Estimated by a model fitted to DFT

[ML-estimated DFT-HSE06] HfO2 in P21/c, vanadium migration by the interstitial mechanism, monoclinic, charge +3: migration barrier = 2.53 eV
[surrogate DFT-r2SCAN] Y3Al5O12 in Ia-3d, S migration by the interstitial mechanism, garnet, charge -2: migration barrier = 1.15 eV
[ML-predicted DFT-r2SCAN] YF3 in Pnma, S migration by the vacancy mechanism, orthorhombic, on F's site, paired with a vacancy of F, charge -2: migration barrier = 2.09 eV
[ML-estimated DFT-HSE06] cubic C in Fd-3m, #227, vacancy-mediated O diffusion on the C sublattice, diamond-cubic, net charge 0: migration barrier = 6.7 eV